Estimates, from a fitted model

compound | ML-estimated band gap [eV]
Sr1.694Ba0.03H2.447F, 3.68
KPrSe4 [P4/nbm], 1.62
Ge4P4Ru, 1.46
La4.95Bi0.05As2S9Cl3, 2.80
CsCdP, 1.08
GaB3Mo4Se8S6, 1.34
HfP1.95B0.05Se6, 1.76
Dy3Mg0.5Si0.87Ge0.13S7, 2.67
CdGa2SeS3, 3.14
ZnSc2O4 [Fd-3m], 5.06
Nd2Bi(PO4)3, 4.62
Rb1.2Cs0.8S, 3.18
Sr1.96Ni0.04FeSi2S6O, 2.42
KZn2B3O7, 4.25
Cs2.4Na0.6Bi, 0.35
CaTl3I11, 1.76
NaBe2AuS3F2, 2.39
SrTlClO3F, 3.58
Ba5P4O15, 7.22
BiSeO0.01Cl0.99 [Pnma], 1.53
NH6TiBC2Cl2, 3.15
Ti0.99Bi0.01O2, 3.17
Cs2Ag2GeS4, 2.98
Sb7.2Bi0.8I2O11, 2.39